Rough figures, taken from calculations and perturbed at random.

For Cr migration by the interstitial mechanism in SnO (P4/nmm, tetragonal, charge 0, unpaired electrons: 2) (remark: At the lowest form or the saddle a carrier is only weakly bound, and spreads over much of the supercell; If the spin changes on the way, to 4 unpaired electrons, the barrier in r2SCAN in the smaller cell could be as low as 1.52 eV), approximate r²SCAN gives the upper bound to the energy barrier for migration in three dimensions as 1.79 eV.
Method: approximate r²SCAN; property: upper bound to the energy barrier for migration in three dimensions; structure: Mg interstitial migration in tetragonal GeO2 (P4_2/mnm, rutile, 2+ charge state); value: about 2.78 eV.
When S interstitial migration in tetragonal HfO4Si (I4_1/amd, zircon-type, 2+ charge state) is treated with approximate r²SCAN, the upper bound to the energy barrier for migration in three dimensions is 1.60 eV.
Applied to Zn migration by the vacancy mechanism in AlN (P63mc, wurtzite, on Al's site, paired with a vacancy of Al, charge -4) (remark: The guest and the vacancy have formal charges of one sign, so they may repel, and be kept together only by the definition), approximate r²SCAN gives the upper bound to the energy barrier for migration in three dimensions as about 2.5 eV.
